Estimates, from a fitted model

Columns: ML-estimated static dielectric constant; ML-estimated formation enthalpy [eV/at.]
Li3LaSb2 (lithium lanthanum antimonide): 22.3 -0.9
AsMgO4Rb: 6.5 -2.3
K5MgPd2F15 (potassium magnesium palladium fluoride): 5.6 -2.5
BSbSeS2: 16.2 -0.34
V2Te0.5S4.5: 13.1 -0.8
LaCdGaO4 (lanthanum cadmium gallium oxide): 17.3 -2.5
GdLaO3 (gadolinium lanthanum oxide): 28.3 -3.8
EuLu2S4 (europium lutetium sulfide) (#60): 14.1 -2.3
Hf0.24O3SrTi0.76: 178 -3.5
caesium magnesium fluoride (#62): 7.3 -3.6
KInMo2S8 (potassium indium molybdenum sulfide) (#15): 9.6 -0.69
SrPr2Fe2O7 (strontium praseodymium iron oxide): 26.0 -2.9
ZnBr (zinc bromide): 7.5 -1.0
AgTa0.48Sb0.52O3: 58 -1.7
YSbSr2S6 (#14): 19.1 -1.7
NaHf2BiO6 (sodium hafnium bismuth oxide): 48.8 -2.8
BAgO3: 7.6 -1.2
CaAl2Ge2O8: 7.7 -2.8
Ta2Sr5S15P2: 12.4 -1.5
Rb4Ho6Mo3O20 (rubidium holmium molybdenum oxide): 15.9 -3.0
ZrTi2Ni2Se4O16: 18.0 -1.8
Ca4LaBi3O10 (calcium lanthanum bismuth oxide): 25.4 -2.5
NdTiNbO6: 34.7 -3.3
Mn0.95Ge0.05HO2: 12.9 -1.7